{"formula": "Na2FeAlSi4O12", "sg": "C2", "xc": "ML-r2SCAN+U, with HSE06's ε∞", "static ε_r": 8.1}
{"formula": "CsRbGeSe3", "sg": "C2/m", "xc": "ML-r2SCAN and r2SCAN+rVV10", "static ε_r": 7.2}